* La2ZnAl (P4/mmm), (112) surface: ML-r2SCAN work function 3.01 eV